Neural-network predictions for materials that may not exist (not first-principles results)

| Crystal | Symmetry | Case | Theory | Remark | Result |
|---|---|---|---|---|---|
| K5AgO2Te | P4/mmm | - | ML-HSE | - | clamped-ion dielectric permittivity ε(∞) 3.00 |
| 3C-SiC(001) with a VSi₂ overlayer | - | - | ML-r²SCAN | - | interfacial energy 2.66 J/m2 |
| SrFeSn | P4/nmm | - | ML-r²SCAN | - | G 28.0 GPa |
| Ge2TeSe | R-3m | - | ML-r2SCANh | - | predicted band-gap energy 0.57 eV |
| Tl6IO12 | R-3 | - | ML-r²SCAN | - | predicted band-gap energy 0.00 eV |
| (011̄3)-oriented Sr₂SeCl₂ surface | P3̄m1 | - | ML-r²SCAN | - | valence band maximum below the vacuum level 5.46 eV |
| Nb₂OC₂ | Cmc2₁ | - | ML-GGA-PBEsol | - | G 116 GPa |
| amorphous As13Ga87 | - | - | ML-r2SCAN+D3 | a learned potential made the glass | predicted band gap excluding tail states 1.72 eV |
| La2ICl5 | Pm | - | ML-r2SCAN+rVV10 | - | incompressibility 35.2 GPa |
| Na₂HfSi₂O₇ | P1̄ | Al_Si | ML-r2SCAN with HSE06 band edges | further charges may be stable | (0/-1) level relative to the valence band maximum 1.63 eV |
| Fm-3m KCl(110) on I4/mcm BaTe2(112) | - | - | ML-r2SCAN+rVV10 with HSE06 band edges | - | barrier height for holes going from KCl to BaTe₂ -4.12 eV |
| C₂₈H₂₄CoN₆O₈ | P1̄ | - | ML-HSE | - | predicted band-gap energy 3.31 eV |
| amorphous Ba42Y40Zr18 oxide | - | - | ML-r²SCAN | a learned potential made the glass | static dielectric constant 17.5 |
| Cs2Sr2SbAsO6 | P-3 | (11-21) surface | ML-r²SCAN | - | surface energy per unit area 0.42 J/m2 |
| CaSiO3 | Ibam | (010) surface | ML-r²SCAN | - | valence band maximum below the vacuum level 6.14 eV |
| (122̄)-oriented BiTcO₅ surface | P1̄ | from the bulk band edges | ML-HSE | - | valence band maximum below the vacuum level 8.22 eV |